{"formula": "KTiSnCl6", "sg": "C2/c", "xc": "ML-r2SCAN+U", "electron effective mass [electron masses]": 14.3}
{"formula": "Gd2(CN2)3(11-20) surface", "sg": "R-3c, rhombohedral", "xc": "ML-DFT (r2SCAN)", "surface energy [J/m²]": 0.63}
{"formula": "TaPt2Al3", "sg": "P4/mmm", "xc": "ML-DFT (r2SCAN)", "formation energy [eV per atom]": -0.82}
{"formula": "GaNi2F9", "sg": "C2, monoclinic", "xc": "ML-r2SCAN+U and HSE06", "static dielectric constant": 6.18}